Values estimated by a neural network for possibly hypothetical materials.

We ran ML-r²SCAN+rVV10 with HSE06 band edges on an YNi2(100)/arsenic telluride (100) stack (remark: this method failed a lab check) and found that its Schottky barrier to the conduction band is 0.22 eV.